1. Sc3CoC4/SiGe(110): ML-r2SCAN with HSE06 band edges (remark: this method failed a lab check) Schottky barrier height for electrons 0.59 eV
2. K3NbS4 (Pnma), (010) surface: ML-r2SCAN+rVV10 valence band maximum below the vacuum level 4.52 eV
3. PbTi0.25Sn0.75O3/Pb0.5Ba0.5TiO3 interface (substrate: PbTiO3(001)): an ML model of a dielectric-dependent hybrid+SOC (remark: this method failed a lab check) CBO (Ba0.5Pb0.5TiO3 relative to PbSn0.75Ti0.25O3) -0.61 eV
4. Na2SiO2(NH2)2 (P2_1/c): ML-r²SCAN predicted band gap Eg 4.26 eV
5. crystalline TiWC2 on amorphous SiO2: ML-r²SCAN (remark: a learned potential made the glass) work of separation W_sep without relaxation 0.66 J/m²
6. HfO2 with an Au3Si overlayer: ML-r²SCAN (remark: a learned potential made the glass) work of separation W_sep without relaxation 1.36 J/m²
7. V7Ga3 intermetallic (C2/m): ML-PBEsol predicted band gap Eg 0.00 eV
8. Sr0.5Ca0.5Hf0.5Sn0.5O3/KSb0.5Ta0.5O3 interface (substrate: SrSnO3(001)): an ML model of a dielectric-dependent hybrid+SOC (remark: this method failed a lab check) VBO (Sr0.5Ca0.5Hf0.5Sn0.5O3 relative to KTa0.5Sb0.5O3) -0.25 eV
9. Nb15Si12Pd8Au4 (Fm-3m), interchange of one Au atom and one Si atom, charge: 0: ML-r²SCAN E_f (close antisite pair) 1.11 eV
10. TlYSe3 (Ibca): ML-r²SCAN (remark: without LO-TO splitting) ω_max(Γ) 212 cm^-1
11. K2Hg3Te2 (C2/m), K vacancy: ML-r2SCAN with HSE06 band edges (remark: further charges may be stable) charge-state transition level (0/−) referenced to the VBM 0.04 eV
12. Sr4NiRe2O12 (strontium nickel rhenium oxide) (R-3m): ML-HSE06 electronic dielectric constant 4.55
13. film of cubic LaB6(111) on rhombohedral NdAlO3(11-20): ML-r2SCAN+rVV10 (remark: this method failed a lab check) work of separation per unit area 1.27 J/m²
14. Sr2GaSnP (P21/m), at 300 K: ML-r2SCAN+rVV10 isotopically pure κph 2.32 W/(m K)
15. Lu3Au3Sb4 (lutetium gold antimonide) (I-43d): ML-r²SCAN (remark: without LO-TO splitting) ω_max(Γ) 175 cm^-1
16. P impurity in Cu at T = 750 K: ML-r²SCAN ΔG_seg at grain boundaries -0.84 eV